README: all listed values are machine-learned estimates of what the stated method would give and should not be cited as calculations or measurements. Some random noise has been added.

Estimated r²SCAN predicts the interfacial segregation energy for Pt on Si(110) with an interstitial chromium atom at the interface (remark: an idealized interface) to be -1.6 eV.
At the estimated HSE level, the complex binding energy (neutral pair from neutral constituents, positive = bound) for Al_i–Sc_Ge in zinc-blende SiGe (alloy with ordered site occupancy) is 3.8 eV.
The estimated HSE value of the binding energy (positive if they attract) (between neutral defects) for the sulfur-sodium pair ($\mathrm{S_{i}}$–$\mathrm{Na_{i}}$) in zincblende SiGe (modeled as an ordered alloy) is 0.9 eV.
The estimated r2SCAN+rVV10 result for the work of separation (relaxed, with the impurity staying on whichever surface gives the lower energy) of Ir(111) on RuO₂(110) (rutile type) with 10.2 atoms/nm² of sulfur where the two meet (remark: this method has passed no lab check, and failed one on pairs that react) is 0.59 J/m^2.
Estimated HSE puts the Eb (energy cost of separating the pair) for neutral defects for the P–vacancy complex (P_Al–V_N) in AlN at 0.7 eV.
The short answer is that the estimated HSE binding energy (positive if they attract) (between neutral defects) for the Bi_{O}–Ru_{i} pair in rutile tin dioxide is about 0.82 eV.
According to estimated HSE, the E<sub>bind</sub> (energy cost of separating the pair) for neutral defects for the (Hf<sub>i</sub> + W<sub>i</sub>) complex in zinc-blende SiGe (alloy with ordered site occupancy) equals 0.85 eV.
Result for the interface between Cu(001) and CoSi(110) (FeSi type) containing 7.4 atoms of chlorine per square nanometre (remark: this method has passed no lab check, and failed one on pairs that react), estimated r2SCAN+rVV10 level, work of separation: 0.6 J/m^2.
Based on estimated HSE, the binding energy of the complex (positive means attraction) for neutral defects for Nb substituting for Ga adjacent to Zr substituting for Ga in beta-Ga2O3 is estimated at -0.2 eV.
Property: trap binding energy (last interstitial only, all species neutral, positive if trapped); system: the Nb_i defect attached to a cluster of one B substituted next to a vacancy in Si-I; estimated HSE value: about 3.92 eV.
Within estimated HSE, the pair binding energy (neutral pair from neutral constituents, positive if bound) for Hf(i)-F(i) in baddeleyite (zirconia) comes to 4.8 eV.
The table lists the estimated HSE binding energy of the complex (neutral pair from neutral constituents, positive means attraction) for an Au dopant on a Si site paired with a Pd interstitial (Au_Si–Pd_i) in 4H-SiC as 4.0 eV.
Our estimated HSE estimate of the pair binding energy (energy of the isolated neutral defects minus that of the neutral pair) for an added copper atom on top of the layer and nitrogen at a site normally held by Mo side by side in monolayer MoTe₂ is about 3.0 eV.
For a vanadium substitutional on germanium adjacent to an oxygen substitutional on silicon in zinc blende SiGe (#216, ordered alloy), the estimated HSE E_bind (neutral pair from neutral constituents, positive if bound) is 2.8 eV.
Going by estimated HSE, the complex binding energy (neutral defects, energy released on pairing) for interstitial Co adjacent to a Bi-on-Te substitution (Co_{i}–Bi_{Te}) in CdTe should be 1.6 eV.
Our estimated HSE estimate of the E_bind for neutral defects (positive means attraction) for a S–Si defect pair (S_i–Si_Sn) in tetragonal SnO is 2.04 eV.
The estimated r²SCAN dopant segregation energy for the Ni_i defect where Pb meets Si(100) (remark: an idealized interface) is -1.0 eV.
